Estimates, from a fitted model

# ML-estimated shear modulus [GPa]; ML-estimated highest phonon frequency [cm⁻¹]
Gd-Cr-Mn compound GdCrMn is 35.5, 261
Ru-Mn-Pt compound Ru0.66Mn0.34Pt is 120, 223
I2Os (Pnnm) is 14.5, 213
Ge0.8Sn0.2S is 20.0, 326
C2Mo5Si (I4/mcm) is 131, 662
Si2P2S (Cmc21) is 31.6, 582
BaCd2MgSe4 (barium cadmium magnesium selenide) is 18.2, 284
RbB8 (rubidium boride) is 120, 1181
Ti0.96Ta0.04B1.97 (titanium tantalum boride) (P6/mmm) is 262, 882
Zr2.4Sn0.6B2 (zirconium tin boride) is 102, 638
Gd-Fe compound GdFe8 is 66, 337
Ba2NNbO3 (Cmcm) is 49.8, 678
YbMn3Al3C6 is 108, 901
NaCaAlN2 (sodium calcium aluminum nitride) is 65, 687
W-Pt compound WPt2 (Fd-3m) is 141, 183
FeGe2O6Sr is 46.0, 854